Machine-learning estimates for possibly hypothetical materials (not simulated directly):

crystal  symmetry  system  method  remark  result
ScAu contact on ZnTe(001)  -  -  ML-DFT (r2SCAN)  -  interface energy 0.04 J/m²
Gd4Sc2Ti3Mn6Si3  R3  -  ML-DFT (r2SCAN)  -  phonon-limited resistivity at 300 K 142 μΩ cm
ThAu(102) slab  P4/nmm  -  ML-DFT (r2SCAN)  -  work function 3.35 eV
R-3c LaAlO3(11-20) on R-3m Sr3V2O8(0001)  -  -  ML-r²SCAN+rVV10 with HSE06 band edges  -  valence offset (film less substrate) 0.20 eV
Al0.5Ga0.5As0.4375Sb0.5625/InAlAs (In content 81.25%) heterojunction, coherently strained to (001)-oriented AlP  -  -  ML-HSE06 + SOC  this method failed a lab check  hole barrier from the first layer into the second 0.38 eV
SrTiO3/K0.5Ag0.5NbO3 on NaNbO3(001)  -  -  an ML model of a dielectric-dependent hybrid + SOC  this method failed a lab check  electron barrier from the first layer into the second -0.63 eV
Nb7Ir22Zn7  Pmmm  -  ML-DFT (r2SCAN)  -  formation energy -0.52 eV/atom
molybdenum trioxide  P2_1/m  ruthenium-on-oxygen substitution (Ru_O)  ML-r²SCAN+rVV10 with HSE06 band edges  further charges may be stable  transition level above valence band (0/-1) 2.65 eV